None of the values below was calculated or measured; each is a machine-learned estimate of what the named method would yield. Some random noise has been added.

The interstitial trapping energy (energy before capture minus energy after, neutral charge states throughout) for a dopant-vacancy complex of composition TeV in silicon with interstitial fluorine attached, according to surrogate DFT-HSE06, is about 2.65 eV.
For one antimony atom in place of a host Si atom at the junction of Ru (hcp) and SiGe (110) (remark: an idealized interface), surrogate DFT-r2SCAN gives the dopant segregation energy (positive if the dopant prefers the semiconductor interior to every interface site) as -1.0 eV.
Result for a H–Co defect pair (H_O–Co_Ti) in rutile TiO2 (P42/mnm), surrogate DFT-HSE06 level, association energy (neutral pair from neutral constituents, positive means attraction): about 0.9 eV.
For Ag (111) deposited over oxygen at a coverage of 1/3 ML on Ti-terminated Ti5Si3 (10-11) (remark: this method has passed no lab check, and failed one on pairs that react), the work of separation after relaxation at the surrogate r2SCAN+rVV10 level of theory is 1.2 J/m2.
For the F-Ag pair (F$_{O}$–Ag$_{Mg}$) in MgO, the binding energy (positive if they attract) (between neutral defects) at the surrogate DFT-HSE06 level of theory is 5.7 eV.
Our surrogate DFT-r2SCAN estimate of the relaxed interfacial work of separation for Bi (0001) in contact with baddeleyite-structured ZrO2 (001) across an interface containing 9.3e14 oxygen atoms per square centimetre (remark: not checked against measurements) is 0.1 J/m2.
The table lists the surrogate DFT-HSE06 binding energy (neutral defects, positive = bound) for Zr on Ga's site next to interstitial Ti in InGaZnO4 (P2/m, an ordered alloy) as -0.6 eV.
We consider Pt_i–Pd_i in rutile (TiO2), for which the surrogate DFT-HSE06 complex binding energy for neutral pair from neutral constituents (positive if bound) is 0.2 eV.
